Machine-learning estimates for real and hypothetical materials (not simulated directly).

With ML-r²SCAN, we obtain for the ZrNi3–Si(001) interface, with Al segregated at the interface an interfacial energy of 0.3 J/m^2.
Calculations on the (010) facet of CdGa2Te2Se2 in C2 with ML-r2SCAN+rVV10 yield a γ_surf of 0.5 J/m^2.
With ML-r2SCAN+rVV10, we obtain for CuCrAs2S6 in C2/c a hole mass of 1.9 mₑ.
With ML-r²SCAN, we obtain for intermetallic Sr2Rh in R-3m a bulk resistivity at room temperature of 25 uOhm cm.
Calculations on substitutional C on the O site (C_O) in NiCo2O4 (nickel cobalt oxide) in Pnma with ML-r2SCAN with HSE06 band edges (remark: further charges may be stable) yield a trap level E_t − E_v (0/+1) of 1.4 eV.
Calculations on Fm-3m TaC(100) on I41/amd ZrSiO4(110), fit 2 with ML-r2SCAN+rVV10 with HSE06 band edges (remark: this method failed a lab check) yield an E_c − E_F at the interface of 1.4 eV.
With ML-HSE06 + spin-orbit coupling, we obtain for a Ge/ZnSSe (50% Se) heterostructure, strained to Ge (110) (remark: this method failed a lab check) a CBO (ZnS0.5Se0.5 − Ge) of 0.0 eV.
Calculations on cubic MgPd(110) on a SiO2(001) (P41212) substrate with ML-r2SCAN+rVV10 with HSE06 band edges (remark: this method failed a lab check) yield an E_c − E_F at the interface of 2.8 eV.
With ML-HSE06 on a learned potential's paths, we obtain for Cs migration by the interstitial mechanism in Cs2UO4 in I4/mmm (charge: 1, path: the easiest) a migration energy of 0.2 eV.
Calculations on intermetallic Mg4Mn6Cu2Pd9 in P2/m with ML-r²SCAN yield a formation enthalpy of -0.5 eV atom⁻¹.
Calculations on Sc(0001) on SiO2(110) (rutile structure) with ML-r2SCAN+rVV10 with HSE06 band edges yield an E_c − E_F at the interface of 3.0 eV.
With ML-r2SCAN+rVV10 with HSE06 band edges, we obtain for I41md NbAs(001) on P213 RuSi(110) (remark: this method failed a lab check) an E_c − E_F at the interface of 0.4 eV.
Calculations on the (10-10) facet of Hf2TaAlC2 (hafnium tantalum aluminum carbide) in P63/mmc with ML-r²SCAN yield a workfunction of 3.9 eV.
Calculations on the (10-10) facet of LiGaP2S6 in P-31c with ML-r2SCAN+rVV10 yield a γ_surf of 0.3 J/m^2.
With ML-r2SCAN+rVV10, we obtain for the (210) facet of orthorhombic KClO4 an ionization potential of 8.0 eV.
With ML-r2SCAN+rVV10 with HSE06 band edges, we obtain for a TiS2 contact to phosphorene monolayer (remark: this method failed a lab check) an E_c − E_F at the interface of 1.3 eV.
With ML-r²SCAN, we obtain for non-crystalline Sc2O3-Al2O3-SiO2 (molar ratio 59.8:18.7:21.4) (remark: a learned potential made the glass) an estimated electronic band gap taking tail states into account of 4.2 eV.
With ML-r²SCAN, we obtain for LiTaF6 (lithium tantalum fluoride) in P-31c a hole mass of 19 mₑ.
Calculations on FeIr4Mg2Au in P4/mmm with ML-r²SCAN yield an estimated band gap of 0.0 eV.
Calculations on intermetallic InZnAl2 in P4/mmm with ML-r²SCAN yield a bulk modulus B of 70 GPa.
Calculations on amorphous La0.6Mg0.4O1.3 on InGaSb2 with ML-r2SCAN with hybrid band edges (remark: a learned potential made the glass; this method failed a lab check) yield a CBO (La0.6Mg0.4O1.3 − InGaSb2) of 2.9 eV.
Calculations on the (110) surface of NiSO4 in Cmcm with ML-r2SCAN+U yield a γ_surf of 0.9 J/m^2.
Calculations on a NbC(100) contact to Sb2Te3 monolayer with ML-r2SCAN+rVV10 yield an unrelaxed work of adhesion of 0.7 J/m^2.
Calculations on BaGe(BO3)2 in R-3 with ML-r²SCAN yield a m_e* of 0.9 mₑ.
Calculations on Ir(001) on NiSi(011) (MnP structure) with ML-r2SCAN+rVV10 (remark: this method failed a lab check) yield a work of separation of 4.7 J/m^2.
Calculations on K4MnMo4O15 in P-42m (at 300 K) with ML-r2SCAN+U yield an isotopically pure lattice thermal conductivity of 0.7 W m-1 K-1.
With ML-r2SCAN and r2SCAN+rVV10, we obtain for RbTlY2S4 (rubidium thallium yttrium sulfide) in P-6m2 a static dielectric constant κ of 16.
Calculations on CuMg15O16 (copper magnesium oxide) in R3m with ML-r2SCAN+U yield a bulk modulus B of 164 GPa.
With ML-HSE06 on a learned potential's paths, we obtain for O vacancy diffusion in La5Al2In3O15 (lanthanum aluminum indium oxide) in Ibam (ion charge: -2, path: the easiest) a migration energy of 0.5 eV.
With ML-r2SCAN+rVV10, we obtain for a Ni(111) contact to MoS2 monolayer an unrelaxed work of adhesion of 1.5 J/m^2.
With ML-r2SCAN+rVV10, we obtain for monoclinic ZrS3(001)/hexagonal V2AlC(0001) (remark: this method failed a lab check) a work of separation of 3.5 J/m^2.
Calculations on Mg2AlCrTe2Se2 in P2/c with ML-r²SCAN yield a bulk modulus B of 50 GPa.